Rough figures, taken from calculations and perturbed at random.

Based on approximate r²SCAN+rVV10 with HSE06 band edges, the hole barrier from the lower sheet into the upper for HfNI on HfSSe (remark: this method failed a lab check: barrier for holes) is estimated at about -0.7 eV.
System: WTeSe on Mo0.5W0.5Te2 (remark: this method failed a lab check: barrier for holes); functional: approximate r²SCAN+rVV10 with HSE06 band edges; hole barrier from the lower sheet into the upper: 0.74 eV.
Turning to BiOBr on GeS (remark: this method failed a lab check: barrier for holes), the approximate r²SCAN+rVV10 with HSE06 band edges hole barrier from the lower sheet into the upper amounts to about 2.6 eV.
Evaluating the hole barrier from the lower sheet into the upper for a vertical PtSeS/In2Se3-tet heterostructure of monolayers (remark: this method failed a lab check: barrier for holes) with approximate r²SCAN+rVV10 with HSE06 band edges gives about 1.60 eV.
The approximate r²SCAN+rVV10 with HSE06 band edges number for the hole barrier from the lower sheet into the upper of a vertical Mo0.25W0.75Te2/HfSSe heterostructure of monolayers (remark: unreliable, as it has next to no gap; this method failed a lab check: barrier for holes) is -0.9 eV.
Applied to a vertical GeBi2Te4/Bi2Te2Se heterostructure of monolayers (remark: this method failed a lab check: barrier for holes), approximate r²SCAN+rVV10 with HSE06 band edges gives the hole barrier from the lower sheet into the upper as 0.3 eV.
The hole barrier from the lower sheet into the upper for WS2 on PtTe2 (remark: this method failed a lab check: barrier for holes), according to approximate r²SCAN+rVV10 with HSE06 band edges, is 1.49 eV.
The predicted hole barrier from the lower sheet into the upper for a vertical molybdenum ditelluride/molybdenum diselenide heterostructure of monolayers (remark: this method failed a lab check: barrier for holes), using approximate r²SCAN+rVV10 with HSE06 band edges, is -0.6 eV.
